Estimates for ideal, clean interfaces

{"formula": "Pnma Ni2Si(001) on R-3m LiPb(01-12)", "xc": "ML-r2SCAN+rVV10", "work of separation [J/m²]": 2.29}
{"formula": "body-centered cubic Mo(110)/cubic Ni₃Ge(111) junction", "xc": "ML-r2SCAN+rVV10", "work of separation [J/m²]": 4.85}